Calculated results with some random noise added

1. beta-Ga2O3 (C2/m), In on Ga's site next to Sn on Ga's site: approximate HSE06 complex binding energy (neutral defects, isolated defects minus complex) -0.22 eV
2. hexagonal lanthanum oxide (P-3m1), Al–Zr defect pair (AlLa–ZrLa): approximate HSE06 complex binding energy (Al_{La}[0] + Zr_{La}[-] -> (Al_{La}-Zr_{La})[-], isolated defects minus complex) 0.65 eV
3. zinc-blende Si0.5Ge0.5 (F-43m), C–H defect pair (C_{Si}–H_{i}), an ordered alloy: approximate HSE06 (remark: C_Si–H_i can rearrange into a lower defect; C_Si(0) can rearrange into a lower defect) complex binding energy (neutral defects, isolated defects minus complex) 2.08 eV
4. cubic yttrium oxide, N–vacancy defect pair (NO–VY): approximate HSE06 complex binding energy (neutral defects, isolated defects minus complex) 4.73 eV
5. diamond cubic silicon (Fd-3m), Se–N defect pair (Se_{Si}–N_{i}): approximate HSE06 complex binding energy (neutral defects, isolated defects minus complex) 1.72 eV
6. α-gallium nitride, C–P defect pair (CGa–PN): approximate HSE06 (remark: C_Ga–P_N(+1) can rearrange into a lower defect; C_Ga–P_N can rearrange into a lower defect) complex binding energy (neutral defects, isolated defects minus complex) 1.94 eV
7. zinc-blende cadmium telluride (F-43m), Ga–Ga defect pair (GaCd–GaCd): approximate HSE06 complex binding energy (neutral defects, isolated defects minus complex) 0.48 eV
8. 4H-silicon carbide, defect pair of a vanadium substitutional on Si and a Si monovacancy: approximate HSE06 (remark: vanadium_Si–v_Si can rearrange into a lower defect; v_Si can rearrange into a lower defect) complex binding energy (vanadium_{Si}[0] + V_{Si}[-] -> (vanadium_{Si}-V_{Si})[-], isolated defects minus complex) 0.52 eV
9. diamond (carbon), As–P defect pair (AsC–PC): approximate HSE06 (remark: As_C–P_C(-2) has rearranged away from the named sites; the host may rearrange around As_C–P_C(-2)) complex binding energy (As_{C}[0] + P_{C}[0] + 2 e⁻ -> (As_{C}-P_{C})[2-], isolated defects minus complex) 3.36 eV
10. diamond-cubic Ge (Fd-3m), Si on Ge's site next to Sn on Ge's site: approximate HSE06 complex binding energy (Fermi energy at mid-gap, isolated defects minus complex) -0.26 eV
11. alpha-alumina, Cl–O defect pair (Cl_{O}–O_{i}): approximate HSE06 complex binding energy (Cl_{O}[+] + O_{i}[2-] -> (Cl_{O}-O_{i})[-], isolated defects minus complex) 1.29 eV
12. beta-silicon nitride, Ge–P defect pair (GeSi–PSi): approximate HSE06 (remark: Ge_Si–P_Si(-3) has rearranged away from the named sites; some electrons of Ge_Si–P_Si(-3) may be the host's own) complex binding energy (Ge_{Si}[2-] + P_{Si}[-] -> (Ge_{Si}-P_{Si})[3-], isolated defects minus complex) -0.62 eV
13. zinc-blende AlAs (F-43m), Si on Al's site next to a vacancy of Al: approximate HSE06 (remark: Si_Al–v_Al can rearrange into a lower defect; v_Al can rearrange into a lower defect) complex binding energy (Si_{Al}[+] + V_{Al}[3-] -> (Si_{Al}-V_{Al})[2-], isolated defects minus complex) 1.49 eV
14. rutile tin dioxide (P42/mnm), In–Zn defect pair (InSn–ZnSn): approximate HSE06 complex binding energy (In_{Sn}[-] + Zn_{Sn}[-] -> (In_{Sn}-Zn_{Sn})[2-], isolated defects minus complex) -0.19 eV
15. monoclinic hafnium oxide, F–H defect pair (F_{O}–H_{i}): approximate HSE06 complex binding energy (neutral defects, isolated defects minus complex) 3.98 eV
16. monoclinic IGZO (P2/m), Si–vacancy defect pair (SiGa–VO), an ordered alloy: approximate HSE06 complex binding energy (Fermi energy at the valence band edge, isolated defects minus complex) -0.48 eV